At the ML-DFT-r2SCAN level, AgCd2GaS4 (No. 8) (at 300 K) shows a lattice thermal conductivity κl in the absence of isotopic disorder of 1.09 W m-1 K-1.
According to ML-r2SCAN with HSE06 band edges, the C49-TiSi2/O-terminated diamond(111) metal-semiconductor junction (remark: this method failed a lab check) has an n-type Schottky barrier of 3.24 eV.
According to ML-DFT-r2SCAN, HfPdAu (No. 107) has an electron-phonon resistivity at 300 K of 11.3 μΩ·cm.
At the ML-r2SCAN+rVV10 level, the SrCaTeSe(11-20) surface (No. 160) shows a surface formation energy of 0.78 J m⁻².
According to ML-r2SCAN+rVV10, amorphous Te67Nb25Si8 oxide (remark: a learned potential made the glass) has an energy of formation of -1.71 eV/atom.
At the ML-DFT-r2SCAN level, ScGaGeO5 (No. 15) shows a formation energy per atom of -2.53 eV/atom.
At the ML-DFT-r2SCAN level, the (110) surface of K3TlSc2S6 (C2/m) shows a VBM depth below vacuum of 4.68 eV.
At the ML-r2SCAN+rVV10 with HSE06 band edges level, the ML Bi2Te3/ZrSiTe interface (remark: this method failed a lab check) shows an n-type Schottky barrier of -0.11 eV.